Approximate values from a learned model for real and hypothetical materials (not calculations).

When Cd(C5H3O2Ru2)(Ru3) (space group P21/c) is calculated with ML-r2SCAN, the crystal binding energy relative to isolated atoms is 5.40 eV per atom. We ran ML-r2SCAN on Sr9Y4Ti2Ga6O32 (space group Cm) and found that its crystal binding energy relative to isolated atoms is 5.61 eV per atom. When thallium bismuth chloride (TlBiCl<sub>6</sub>) (space group No. 15) is calculated with ML-r2SCAN+rVV10, the crystal binding energy relative to isolated atoms is 2.66 eV per atom. When SrMg24Zn7S32 (space group P-43m) is calculated with ML-r2SCAN, the crystal binding energy relative to isolated atoms is 3.82 eV per atom. We ran ML-r2SCAN on intermetallic Tm<sub>2</sub>Th<sub>7</sub>Al<sub>14</sub>In (space group No. 31) and found that its crystal binding energy relative to isolated atoms is 4.79 eV per atom. We ran ML-r2SCAN on intermetallic Cu<sub>5</sub>Sn<sub>2</sub> (space group No. 166) and found that its crystal binding energy relative to isolated atoms is 3.64 eV per atom. We ran ML-r2SCAN on intermetallic Rh<sub>6</sub>Cr<sub>7</sub>Ga<sub>16</sub> (space group No. 225) and found that its crystal binding energy relative to isolated atoms is 3.91 eV per atom. We ran ML-r2SCAN on Ca<sub>2</sub>SeI<sub>2</sub> (space group No. 166) and found that its crystal binding energy relative to isolated atoms is 3.89 eV per atom. We ran ML-r2SCAN on Y<sub>10</sub>ZnAg<sub>2</sub>BiRu (space group No. 160) and found that its crystal binding energy relative to isolated atoms is 4.11 eV per atom. When CaYNAg (space group No. 99) is calculated with ML-r2SCAN, the crystal binding energy relative to isolated atoms is 4.42 eV per atom. We ran ML-r2SCAN on cesium vanadium telluride (Cs<sub>8</sub>VTe<sub>4</sub>) (space group No. 121) and found that its crystal binding energy relative to isolated atoms is 2.46 eV per atom. We ran ML-r2SCAN on Rb<sub>2</sub>As<sub>4</sub>O<sub>11</sub> (space group No. 15) and found that its crystal binding energy relative to isolated atoms is 4.12 eV per atom. We ran ML-r2SCAN on intermetallic VCr<sub>2</sub>Rh<sub>3</sub> (space group No. 65) and found that its crystal binding energy relative to isolated atoms is 4.98 eV per atom. We ran ML-r2SCAN on PbPt3O4 (space group Pm-3n) and found that its crystal binding energy relative to isolated atoms is 4.47 eV per atom. When intermetallic Ba<sub>3</sub>InSc (space group No. 12) is calculated with ML-r2SCAN, the crystal binding energy relative to isolated atoms is 2.71 eV per atom. When intermetallic ScMgGa<sub>2</sub> (space group No. 194) is calculated with ML-r2SCAN, the crystal binding energy relative to isolated atoms is 3.30 eV per atom.